* Gd2YMg2O7 (P-1): ML-DFT-r2SCAN estimated minimum direct band gap with spin-orbit coupling 1.48 eV
* Tm2TlAgGeSe4S3 (R3m): ML-GW (G0W0@r²SCAN) (remark: 4f levels left out) estimated minimum direct band gap with spin-orbit coupling 1.22 eV
* C18H13AgFP (Pca21): ML-DFT-HSE06 estimated minimum direct band gap with spin-orbit coupling 4.07 eV
* HgAg2Te2S5 (Pm): ML-r²SCAN+rVV10 estimated minimum direct band gap with spin-orbit coupling 0.80 eV
* C8H20AgBiI5N (P-1): ML-r²SCAN+rVV10 estimated minimum direct band gap with spin-orbit coupling 2.08 eV
* PbWO6Se (P-1): ML-DFT-r2SCAN estimated minimum direct band gap with spin-orbit coupling 3.03 eV
* Zn2MgTe3 (P222_1): ML-r²SCAN+rVV10 estimated minimum direct band gap with spin-orbit coupling 1.91 eV
* Tl2ZrCl5F (I4mm): ML-r²SCAN+rVV10 estimated minimum direct band gap with spin-orbit coupling 3.64 eV